Machine-learning estimates, not calculations

compound	functional	remark	work of separation [J/m²]
PdCu$_3$(111)/rhombohedral Ga$_2$O$_3$(10-11) junction	estimated r2SCAN+rVV10	this method failed a lab check: work of separation	1.72
Fd-3m PrMg2(110) on Fm-3m NaBr(100)	estimated r2SCAN+rVV10	this method failed a lab check: work of separation	0.43
NbSe$_2$(0001)/ThNi$_2$(0001) junction	estimated r2SCAN+rVV10	-	2.34
YPO$_4$(110)/BaHfN$_2$(001) junction	estimated r2SCAN+rVV10	-	0.52
AuSn(0001)/BaMg$_2$As$_2$(0001) junction	estimated r2SCAN+rVV10	this method failed a lab check: work of separation	1.66
hexagonal CdS(10-10)/triclinic HfZrO$_4$(110) [baddeleyite (110)] junction	estimated r2SCAN+rVV10	-	1.04
Bi(01-12)/Te$_2$SO$_7$(110) junction	estimated r2SCAN+rVV10	this method failed a lab check: work of separation	0.32
V$_5$Si$_3$(101)/Mg(10-10) junction	estimated r2SCAN+rVV10	-	2.38
TiTc(111)/NdSF(001) junction	estimated r2SCAN+rVV10	this method failed a lab check: work of separation	2.14
Li$_3$P(0001)/BeSe(100) junction	estimated r2SCAN+rVV10	-	1.13
Fm-3m Co(111) on Fd-3m Si(111)	estimated r2SCAN+rVV10	this method failed a lab check: work of separation	3.48
rhombohedral InSe(0001)/BeO(0001)A junction	estimated r2SCAN+rVV10	-	0.29
Pd$_4$S(100)/Fe(100) junction	estimated r2SCAN+rVV10	-	3.27
CaMg$_2$As$_2$(10-11)/KCuO$_2$(010) junction	estimated r2SCAN+rVV10	-	0.72
P4/nmm ZrSiSe(001) on I-4 ZnIn2Se4(001)	estimated r2SCAN+rVV10	this method failed a lab check: work of separation	0.32
SrMg$_2$N$_2$(10-11)/BaMg$_2$As$_2$(10-11) junction	estimated r2SCAN+rVV10	-	0.91
TaP(001)/TiAl(101) junction	estimated r2SCAN+rVV10	-	4.24
Fm-3m Pt(100) on Fm-3m LaTe(100)	estimated r2SCAN+rVV10	-	3.18
IrSi(011)/BaPdS$_2$(010) junction	estimated r2SCAN+rVV10	this method failed a lab check: work of separation	1.65
I4122 CdAs2(100) on P21 Te2O5(100)	estimated r2SCAN+rVV10	-	1.83
Ir(111)/Mg$_2$V$_2$O$_7$(010) junction	estimated r2SCAN+rVV10	this method failed a lab check: work of separation	1.1
V$_3$Si(110)/HoMg(110) junction	estimated r2SCAN+rVV10	-	3.07
TeO$_2$(101)/Rb$_2$ZnCl$_4$(001) junction	estimated r2SCAN+rVV10	-	0.3
Ag(100)/LaSn$_3$(110) junction	estimated r2SCAN+rVV10	-	1.47